Rough figures, taken from calculations and perturbed at random

Calculations on substitutional N on the Si sublattice diffusing with a Si vacancy in charge state -2 in SiC (4H, unpaired electrons: 1) with approximate r2SCAN yield a long-range migration barrier (within the (0 0 1) plane) of 5.33 eV.
Calculations on the interstitial Ar atom, q = 0 in Si3N4 in P63/m (β-phase) with approximate r2SCAN yield a migration energy (along [0 0 1]) of 0.06 eV.